A fitted model's guesses for real and hypothetical materials (not simulated directly):

amorphous Zr61Al32B7 oxynitride with 50% N by ML-r2SCAN+rVV10 (remark: a learned potential made the glass) → Young's modulus of elasticity 151 GPa
amorphous Ta19.2Al17.7O39.7N23.3 by ML-r2SCAN+rVV10 (remark: a learned potential made the glass) → Young's modulus of elasticity 150 GPa
amorphous SiN:H (55 at.% Si, 18 at.% N and 27 at.% H, 2.366 g/cm3) by ML-r2SCAN+rVV10 (remark: a learned potential made the glass) → Young's modulus of elasticity 112 GPa
amorphous GeSbTeSe (atomic ratio Ge:Sb:Te:Se = 30:17:38:15) by ML-r2SCAN+rVV10 (remark: a learned potential made the glass) → Young's modulus of elasticity 24.6 GPa
amorphous BCN (atomic ratio B:C:N = 19:67:14, 2.652 g/cm3) by ML-r2SCAN+rVV10 (remark: a learned potential made the glass) → Young's modulus of elasticity 383 GPa
AlTaP glass (atomic ratio Al:Ta:P = 63:16:21) by ML-DFT-r2SCAN (remark: a learned potential made the glass; the modulus is about 15% above a fully relaxed glass's) → Young's modulus of elasticity 120 GPa
amorphous Si18.5La17.8O63.7 by ML-r2SCAN+rVV10 (remark: a learned potential made the glass) → Young's modulus of elasticity 76 GPa
amorphous Zr16.5Ga10.5Si8.1O64.9 by ML-r2SCAN+rVV10 (remark: a learned potential made the glass) → Young's modulus of elasticity 109 GPa
amorphous Si65N24Ge11 oxide by ML-r2SCAN+rVV10 (remark: a learned potential made the glass) → Young's modulus of elasticity 65 GPa
amorphous Ta24.3Al3.6Nb1.8O70.4 by ML-r2SCAN+rVV10 (remark: a learned potential made the glass) → Young's modulus of elasticity 90 GPa
amorphous AgSe (atomic ratio Ag:Se = 29:71) by ML-r2SCAN+rVV10 (remark: a learned potential made the glass) → Young's modulus of elasticity 27.5 GPa
amorphous N41B39Si20 oxide by ML-r2SCAN+rVV10 (remark: a learned potential made the glass) → Young's modulus of elasticity 43.1 GPa